YPtGeSi [Cmcm] / ML-r²SCAN / average imaginary part of the interband relative permittivity (800–2500 nm) 25.8
KBaSbO4 [I-4] / ML-r²SCAN / volume per atom 20.3 Å^3/atom
Hg12Rh5 [I4/m] / ML-r²SCAN / imaginary part of the interband dielectric function at 1.5 eV 22.8
Sr5FeCa4O15 [C2/m] / ML-r²SCAN+U / largest sphere-integrated spin magnetisation 2.83 Bohr magnetons
YZnIO6 [C2/c] / ML-r²SCAN+U / estimated band gap volume deformation potential -4.52 eV
ZnCd8Hg7Se16 [P-6m2], at 300 K / ML-r²SCAN+rVV10 / lattice contribution to the thermal diffusivity 0.41 mm²/s
Na3Sb3HfSe8 [R-3m] / ML-r²SCAN+rVV10 / density of states effective mass for electrons 0.70 m_e
Sr3Sc2O5F2 [I4/mmm] / ML-r²SCAN / below-bandgap Fresnel reflectance 0.086
HgIn2Te4 [I-4] / ML-r²SCAN+rVV10 / maximum phonon frequency 182 1/cm
In48Fe7Rh14AuF2 [P-62m] / ML-r²SCAN / reflectance at a wavelength of 633 nm 60.9 %
P4/mmm CuAu(001) on P-6m2 MoP(10-10) / ML-r²SCAN+rVV10 / shortest interatomic distance across the interface 2.22 Å
ScV2Ru [Immm] / ML-r²SCAN / elastic constant C13 99 GPa